{"formula": "hexagonal NbGa₃Al₃", "sg": "No. 176", "xc": "ML-r2SCAN", "R at λ = 550 nm [%]": 61.3}
{"formula": "trigonal BaMg₃Co₉Ge₄B₃", "sg": "No. 149", "xc": "ML-r2SCAN", "R at λ = 550 nm [%]": 46.9}
{"formula": "Zr5CuSb3", "sg": "P63/mcm", "xc": "ML-r2SCAN", "R at λ = 550 nm [%]": 48.3}
{"formula": "tetragonal YHf₃Ti₄V₆", "sg": "No. 107", "xc": "ML-r2SCAN", "R at λ = 550 nm [%]": 50.8}
{"formula": "orthorhombic Na₂Cu₃AgSb₄", "sg": "No. 64", "xc": "ML-r2SCAN", "R at λ = 550 nm [%]": 43.4}
{"formula": "monoclinic Mn₂TaS₆", "sg": "No. 12", "xc": "ML-r2SCAN+rVV10", "R at λ = 550 nm [%]": 39.5}
{"formula": "cubic Pd₂MnSi", "sg": "No. 225", "xc": "ML-r2SCAN", "R at λ = 550 nm [%]": 38.8}
{"formula": "cubic Ba₄Sb₃VO₁₂", "sg": "No. 229", "xc": "ML-r2SCAN+U", "R at λ = 550 nm [%]": 8.9}
{"formula": "hexagonal Ge₆NiSn₂", "sg": "No. 189", "xc": "ML-r2SCAN", "R at λ = 550 nm [%]": 71.1}
{"formula": "tetragonal Ba₁₂Sr₃Ta₁₅NbV₂", "sg": "No. 123", "xc": "ML-r2SCAN", "R at λ = 550 nm [%]": 47.2}
{"formula": "monoclinic Ni₃BAs", "sg": "No. 12", "xc": "ML-r2SCAN", "R at λ = 550 nm [%]": 53.8}
{"formula": "orthorhombic Mo₈LiAs₂", "sg": "No. 71", "xc": "ML-r2SCAN", "R at λ = 550 nm [%]": 57.6}
{"formula": "Ti6BP2", "sg": "P-62m", "xc": "ML-r2SCAN", "R at λ = 550 nm [%]": 51.8}
{"formula": "rhombohedral Ti₆VSe₃S₈", "sg": "No. 166", "xc": "ML-r2SCAN+rVV10", "R at λ = 550 nm [%]": 31.5}
{"formula": "rhombohedral Y₈As₃NSb₄", "sg": "No. 166", "xc": "ML-r2SCAN", "R at λ = 550 nm [%]": 35.0}
{"formula": "cubic V₃AgNi", "sg": "No. 216", "xc": "ML-r2SCAN", "R at λ = 550 nm [%]": 59.2}
{"formula": "tetragonal Sc₃Pd₂Cu", "sg": "No. 123", "xc": "ML-r2SCAN", "R at λ = 550 nm [%]": 41.4}
{"formula": "tetragonal MnCuZn₄", "sg": "No. 123", "xc": "ML-r2SCAN", "R at λ = 550 nm [%]": 58.6}
{"formula": "hexagonal BaLa₂Bi₆", "sg": "No. 191", "xc": "ML-r2SCAN", "R at λ = 550 nm [%]": 54.0}
{"formula": "Zr4Ni2Ir", "sg": "R-3m", "xc": "ML-r2SCAN", "R at λ = 550 nm [%]": 47.7}
{"formula": "tetragonal Zn₁₀In₆Pd₉Au₁₀", "sg": "No. 139", "xc": "ML-r2SCAN", "R at λ = 550 nm [%]": 64.6}
{"formula": "trigonal Bi₈P₄Se₃", "sg": "No. 150", "xc": "ML-r2SCAN", "R at λ = 550 nm [%]": 60.1}
{"formula": "rhombohedral Sc₂MgZrPd₄", "sg": "No. 166", "xc": "ML-r2SCAN", "R at λ = 550 nm [%]": 38.0}
{"formula": "trigonal ScCoAsTe", "sg": "No. 156", "xc": "ML-r2SCAN", "R at λ = 550 nm [%]": 41.4}